# Neural-network predictions for possibly hypothetical materials

When In0.25Ga0.75As/AlAs on GaP0.5Sb0.5(001) is calculated with ML-HSE06 + SOC (remark: this method failed a lab check), the valence band discontinuity ΔEv (positive if higher in In0.25Ga0.75As) is 0.52 eV.
When GaAs0.9375P0.0625/Hg0.125Zn0.875S on GaAs(001) is calculated with ML-HSE06 + SOC (remark: this method failed a lab check), the valence band discontinuity ΔEv (positive if higher in GaAs0.9375P0.0625) is 1.17 eV.
When Al0.0625Ga0.9375N/In0.375Ga0.625N on GaN(10−10) is calculated with ML-HSE06 + SOC (remark: this method failed a lab check), the valence band discontinuity ΔEv (positive if higher in Al0.0625Ga0.9375N) is -0.39 eV.
When the interface of GaAsSb (Sb content 81.25%) with Zn0.5625Cd0.4375Se0.9375Te0.0625, (001) orientation, at the in-plane lattice constant of GaSb is calculated with ML-HSE06 + SOC (remark: this method failed a lab check), the valence band discontinuity ΔEv (positive if higher in GaAs0.1875Sb0.8125) is 1.16 eV.
We ran ML-HSE06 + SOC on the interface of GaAsP (P content 75%) with GaAsP (P content 56.25%), (110) orientation, at the in-plane lattice constant of Ge0.90625Sn0.09375 (remark: this method failed a lab check) and found that its valence band discontinuity ΔEv (positive if higher in GaAs0.25P0.75) is -0.06 eV.
We ran ML-HSE06 + SOC on Si0.84375Ge0.15625/In0.5Al0.5P on GaAs(110) (remark: this method failed a lab check) and found that its valence band discontinuity ΔEv (positive if higher in Si0.84375Ge0.15625) is 0.72 eV.
When the interface of indium arsenide with InGaAs (In content 31.25%), (001) orientation, at the in-plane lattice constant of InP0.75Sb0.25 is calculated with ML-HSE06 + SOC (remark: this method failed a lab check), the valence band discontinuity ΔEv (positive if higher in InAs) is -0.18 eV.
When the interface of InGaAs (In content 12.5%) with In0.4375Al0.375Ga0.1875P, (110) orientation, at the in-plane lattice constant of GaAs is calculated with ML-HSE06 + SOC (remark: this method failed a lab check), the valence band discontinuity ΔEv (positive if higher in In0.125Ga0.875As) is 0.76 eV.
We ran ML-HSE06 + SOC on the interface of HgMgS (Hg content 62.5%) with Cd0.375Mg0.625S0.9375Se0.0625, (001) orientation, at the in-plane lattice constant of Hg0.5Cd0.5S (remark: this method failed a lab check) and found that its valence band discontinuity ΔEv (positive if higher in Hg0.625Mg0.375S) is 0.52 eV.
We ran ML-HSE06 + SOC on the interface of InGaAs (In content 56.25%) with In0.625Al0.375As0.75Sb0.25, (001) orientation, at the in-plane lattice constant of InP (remark: this method failed a lab check) and found that its valence band discontinuity ΔEv (positive if higher in In0.5625Ga0.4375As) is -0.20 eV.
We ran ML-HSE06 + SOC on the interface of GaAs0.625P0.125Sb0.25 with indium phosphide, (001) orientation, at the in-plane lattice constant of GaAs (remark: this method failed a lab check) and found that its valence band discontinuity ΔEv (positive if higher in GaAs0.625P0.125Sb0.25) is 0.61 eV.
When Al0.5Ga0.5As/In0.5Ga0.5As0.125P0.875 on Al0.3125Ga0.6875As(001) is calculated with ML-HSE06 + SOC (remark: this method failed a lab check), the valence band discontinuity ΔEv (positive if higher in Al0.5Ga0.5As) is 0.09 eV.
We ran ML-HSE06 + SOC on the interface of SiGe (Ge content 25%) with SiGe (Ge content 68.75%), (001) orientation, at the in-plane lattice constant of Si0.25Ge0.75 (remark: this method failed a lab check) and found that its valence band discontinuity ΔEv (positive if higher in Si0.75Ge0.25) is -0.23 eV.
We ran ML-HSE06 + SOC on the interface of InGaP (In content 18.75%) with MgSeTe (Te content 12.5%), (001) orientation, at the in-plane lattice constant of InP (remark: this method failed a lab check) and found that its valence band discontinuity ΔEv (positive if higher in In0.1875Ga0.8125P) is 1.12 eV.
When the interface of ZnCdS (Zn content 43.75%) with Zn0.25Cd0.1875Mg0.5625S, (001) orientation, at the in-plane lattice constant of In0.0625Al0.9375As is calculated with ML-HSE06 + SOC (remark: this method failed a lab check), the valence band discontinuity ΔEv (positive if higher in Zn0.4375Cd0.5625S) is 0.45 eV.
When the interface of germanium with aluminum phosphide, (001) orientation, at the in-plane lattice constant of GaAs is calculated with ML-HSE06 + SOC (remark: this method failed a lab check), the valence band discontinuity ΔEv (positive if higher in Ge) is 1.54 eV.
We ran ML-HSE06 + SOC on In0.8125Ga0.1875As0.625Sb0.375/In0.9375Ga0.0625As on GaAs(001) (remark: this method failed a lab check) and found that its valence band discontinuity ΔEv (positive if higher in In0.8125Ga0.1875As0.625Sb0.375) is 0.50 eV.
When In0.5625Al0.3125Ga0.125As/Hg0.375Zn0.625S0.3125Te0.6875 on InP(110) is calculated with ML-HSE06 + SOC (remark: this method failed a lab check), the valence band discontinuity ΔEv (positive if higher in In0.5625Al0.3125Ga0.125As) is -0.18 eV.
We ran ML-HSE06 + SOC on the interface of Al0.375In0.625As0.875Sb0.125 with silicon, (110) orientation, at the in-plane lattice constant of Si (remark: this method failed a lab check) and found that its valence band discontinuity ΔEv (positive if higher in Al0.375In0.625As0.875Sb0.125) is 0.79 eV.
We ran ML-HSE06 + SOC on the interface of MgSSe (Se content 56.25%) with indium phosphide, (001) orientation, at the in-plane lattice constant of GaSb (remark: this method failed a lab check) and found that its valence band discontinuity ΔEv (positive if higher in MgS0.4375Se0.5625) is -1.43 eV.
When the interface of Al0.375Ga0.625As0.875P0.125 with GaAsP (P content 81.25%), (001) orientation, at the in-plane lattice constant of GaP is calculated with ML-HSE06 + SOC (remark: this method failed a lab check), the valence band discontinuity ΔEv (positive if higher in Al0.375Ga0.625As0.875P0.125) is 0.27 eV.
We ran ML-HSE06 + SOC on the interface of gallium phosphide with aluminum arsenide, (001) orientation, at the in-plane lattice constant of GaAs (remark: this method failed a lab check) and found that its valence band discontinuity ΔEv (positive if higher in GaP) is 0.30 eV.
When the interface of AlGaSb (Al content 37.5%) with InAsSb (Sb content 6.25%), (001) orientation, at the in-plane lattice constant of InAs0.75P0.25 is calculated with ML-HSE06 + SOC (remark: this method failed a lab check), the valence band discontinuity ΔEv (positive if higher in Al0.375Ga0.625Sb) is 0.41 eV.
When the interface of HgZnS (Hg content 31.25%) with Hg0.3125Zn0.375Mg0.3125S0.6875Se0.3125, (110) orientation, at the in-plane lattice constant of GaAs is calculated with ML-HSE06 + SOC (remark: this method failed a lab check), the valence band discontinuity ΔEv (positive if higher in Hg0.3125Zn0.6875S) is 0.03 eV.
When the interface of Cd0.875Mg0.125S0.5Se0.5 with MgS0.125Se0.625Te0.25, (001) orientation, at the in-plane lattice constant of ZnTe is calculated with ML-HSE06 + SOC (remark: this method failed a lab check), the valence band discontinuity ΔEv (positive if higher in Cd0.875Mg0.125S0.5Se0.5) is -0.05 eV.
When the interface of In0.5625Ga0.4375As0.1875Sb0.8125 with InAlSb (In content 6.25%), (110) orientation, at the in-plane lattice constant of GaSb is calculated with ML-HSE06 + SOC (remark: this method failed a lab check), the valence band discontinuity ΔEv (positive if higher in In0.5625Ga0.4375As0.1875Sb0.8125) is 0.41 eV.
When In0.3125Ga0.6875As/Al0.8125Ga0.1875As0.4375Sb0.5625 on In0.2Ga0.8As(001) is calculated with ML-HSE06 + SOC (remark: this method failed a lab check), the valence band discontinuity ΔEv (positive if higher in In0.3125Ga0.6875As) is -0.24 eV.
We ran ML-HSE06 + SOC on the interface of Al0.75Ga0.25As0.625Sb0.375 with GaAsSb (Sb content 68.75%), (001) orientation, at the in-plane lattice constant of In0.375Ga0.625As (remark: this method failed a lab check) and found that its valence band discontinuity ΔEv (positive if higher in Al0.75Ga0.25As0.625Sb0.375) is -0.65 eV.
We ran ML-HSE06 + SOC on the interface of In0.25Ga0.75As0.25Sb0.75 with gallium antimonide, (001) orientation, at the in-plane lattice constant of MgTe (remark: this method failed a lab check) and found that its valence band discontinuity ΔEv (positive if higher in In0.25Ga0.75As0.25Sb0.75) is -0.04 eV.
We ran ML-HSE06 + SOC on the interface of Al0.3125Ga0.6875As0.8125P0.1875 with indium arsenide, (001) orientation, at the in-plane lattice constant of InP (remark: this method failed a lab check) and found that its valence band discontinuity ΔEv (positive if higher in Al0.3125Ga0.6875As0.8125P0.1875) is -0.17 eV.
We ran ML-HSE06 + SOC on the interface of Hg0.1875Zn0.5Mg0.3125S0.25Te0.75 with AlAsP (P content 87.5%), (001) orientation, at the in-plane lattice constant of AlAs0.3125P0.6875 (remark: this method failed a lab check) and found that its valence band discontinuity ΔEv (positive if higher in Hg0.1875Zn0.5Mg0.3125S0.25Te0.75) is 1.05 eV.
When AlAs0.8125P0.1875/In0.5Al0.5As0.875Sb0.125 on GaAs(001) is calculated with ML-HSE06 + SOC (remark: this method failed a lab check), the valence band discontinuity ΔEv (positive if higher in AlAs0.8125P0.1875) is -0.78 eV.